Crystal, Space group, Method, Bulk modulus B0 [GPa]
Hf5Ta2Nb3Se5, No. 129, ML-r²SCAN+D4, 76
Hf3TaH4, No. 160, ML-r2SCAN meta-GGA, 154